Estimates, from a fitted model

# ML-estimated shear modulus [GPa]; ML-estimated bulk modulus [GPa]; ML-estimated volume per atom [Å³]
orthorhombic Cu3Mg2O7Tb (Pmmm, no. 47) | 69 130 10.8
Al0.8Co5.8144Ni0.5056W0.88 | 104 220 11.5
Ni0.95Cu0.05 | 81 180 10.9
La6O33Se8 | 28.0 66 14.7
WN2O7 | 12.5 20 13.4
Fe0.596Mg2.384O4 | 86 150 9.9
Ti0.04Al20.2V1.96 | 45.6 90 16.6
ZnCaF3 | 27.1 68 13.6
cubic Fe0.7Cu0.3 (Fm-3m, no. 225) | 53 130 12.1
LaCr0.4Fe0.77Cu1.81Ag0.02Se5 (P21/c) | 24.2 57 22
Bi3CaRbF12 | 22.2 47 15.3
Re2ZnCs2CO11 | 15.4 30 17.2
tetragonal Ag2Co2Ta (I4/mmm, no. 139) | 60 160 14.6
Ge0.3Ru0.7O2 | 97 250 10.2
Zn2Cs5Br8Cl | 6.1 12 38
CaCo1.89Fe0.11As2 | 44.9 69 16.4
SrSbPd | 25.9 60 26
Si2FeS | 84 130 14.2
Sm5Ir2 | 20.3 63 27
rhombohedral Ga6P (R-3m, no. 166) | 36.5 60 20
Nb0.5Hf0.5Si0.97 | 107 170 16.1
Fe3Sc2Mg2 | 39.0 79 17.3
hexagonal Ti3Si0.42Ge0.58C2 (P63/mmc, no. 194) | 133 170 12.1
Lu2Si2GePt3 | 57 170 17.0